Surrogate-model predictions

rhombohedral Bi<sub>2</sub>GeTe<sub>4</sub>(0001) with an orthorhombic ZrSi(001) overlayer was studied in ML-estimated r2SCAN+rVV10 (remark: this method failed a lab check: work of separation), where its separation work equals 0.94 J/m².

Within ML-estimated r2SCAN+rVV10, ZrSi2-type HfGe<sub>2</sub>(010) with a cubic YB<sub>12</sub>(100) overlayer is found to have a separation work of 3.39 J/m².

tetragonal Th<sub>2</sub>N<sub>2</sub>Te(102) with a rhombohedral RbDyS<sub>2</sub>(10-11) overlayer was studied in ML-estimated r2SCAN+rVV10, where its separation work equals 0.75 J/m².

half-Heusler YNiSb(110) with a fluorite-type NiSi<sub>2</sub>(110) overlayer was studied in ML-estimated r2SCAN+rVV10 (remark: this method failed a lab check: work of separation), where its separation work equals 2.18 J/m².

cubic CaSe(100) with an emplectite BiCuS<sub>2</sub>(001) overlayer was studied in ML-estimated r2SCAN+rVV10, where its separation work equals 0.48 J/m².

Within ML-estimated r2SCAN+rVV10, I41md NbP(101) on Pnnm PtGe2(010) is found to have a separation work of 2.29 J/m².

tetragonal SrWO<sub>4</sub>(101) with a hexagonal MnSb(10-11) overlayer was studied in ML-estimated r2SCAN+rVV10 (remark: this method failed a lab check: work of separation), where its separation work equals 0.66 J/m².

Within ML-estimated r2SCAN+rVV10, cubic FeRh(110) with a cubic CoSi<sub>2</sub>(111) overlayer is found to have a separation work of 3.61 J/m².

Within ML-estimated r2SCAN+rVV10, cubic Rb<sub>2</sub>SnCl<sub>6</sub>(100) with a tetragonal Mo<sub>5</sub>Si<sub>3</sub>(110) overlayer (remark: this method failed a lab check: work of separation) is found to have a separation work of 0.62 J/m².

hexagonal LaSeF(0001) with a rhombohedral Al<sub>2</sub>O<sub>3</sub>(0001) overlayer was studied in ML-estimated r2SCAN+rVV10, where its separation work equals 1.45 J/m².

a TiAl(101)/MgGa<sub>2</sub>O<sub>4</sub>(001) (spinel structure) stack was studied in ML-estimated r2SCAN+rVV10 (remark: this method failed a lab check: a work of adhesion's change between two substrates), where its ideal work of separation (W<sub>sep</sub>) equals 1.27 J/m².

Fm-3m MgSe(100) on P21/c ZnAs2(100) was studied in ML-estimated r2SCAN+rVV10, where its separation work equals 0.42 J/m².

Within ML-estimated r2SCAN+rVV10, monoclinic ZnV<sub>2</sub>O<sub>6</sub>(001) with a hexagonal SrPd<sub>5</sub>(11-21) overlayer (remark: this method failed a lab check: work of separation) is found to have a separation work of 1.23 J/m².

bcc V(110) with a cubic NiAl(110) overlayer was studied in ML-estimated r2SCAN+rVV10, where its separation work equals 4.14 J/m².

bcc Cs(110) with a cubic CoSi<sub>2</sub>(110) overlayer was studied in ML-estimated r2SCAN+rVV10, where its separation work equals 1.17 J/m².

Within ML-estimated r2SCAN+rVV10, hexagonal Ti(10-10) with a C15 NdPt<sub>2</sub>(111) overlayer is found to have a separation work of 3.92 J/m².